Source of all values: a machine-learned model estimating the named method's output, not calculations or measurements. Some random noise has been added.

Question: For Al(001)/MgO(001) with phosphorus at an areal density of 5.1 nm^-2 between film and substrate (remark: this method failed a lab check: a work of adhesion's change between two substrates), what is the work of separation after relaxation in surrogate r2SCAN+rVV10? Answer: 0.8 J/m2.
As for an interface holding sulfur at a dose of 7.3e14 cm^-2 between Ag(111) and Ti5Si3(10-10) (remark: not checked against measurements), the relaxed work of separation with surrogate DFT (r2SCAN) comes out at 0.32 J/m2.
Here the relaxed work of adhesion for the interface between Cr(110) and N-terminated tungsten carbide-type TaN(0001) containing a sheet density of 2.0e14 boron atoms per cm² (remark: not checked against measurements) is given by surrogate DFT (r2SCAN) as 4.4 J/m2.
If surrogate DFT (r2SCAN) is used for an overlayer of Cr(110) on ThO2(110) with 3.0e14 atoms/cm² of carbon at the buried interface (remark: not checked against measurements), the resulting relaxed adhesion energy (work per area to split the interface, minimized over which surface keeps the impurity) is 0.7 J/m2.
Using surrogate r2SCAN+rVV10, we find that the interfacial work of separation for the Ir(111)/ZnO(10-10) boundary decorated with boron impurities at 4.0e14 cm⁻² (remark: this method failed a lab check: a work of adhesion's change between two substrates) is 2.94 J/m2.
For a system consisting of the Fe(110)/Al-terminated LiAlO2(101) interface with chlorine at an areal density of 8.4 nm^-2 (remark: not checked against measurements), the surrogate DFT (r2SCAN) separation energy per unit area (after relaxation, impurity kept on the side that minimizes the energy) is 0.21 J/m2.
